Surrogate-model predictions

## alpha-quartz SiO2 (P3221), vacancy of O next to interstitial Cu
estimated HSE06 results
remark: shallow levels aren't counted
transition level ε(3+/+) measured from the VBM: 1.3 eV

## HfZrO4 (Pc), Hf on O's site next to Y on Zr's site, an ordered alloy
ML-estimated HSE06 results
remark: shallow levels aren't counted
transition level ε(-/2-) measured from the VBM: 4.9 eV